Estimated by a model fitted to DFT

tetragonal ScPO4(100)/tetragonal TeO2(110) was studied in ML-r2SCAN+rVV10, where its ideal work of separation equals 0.61 J/m2.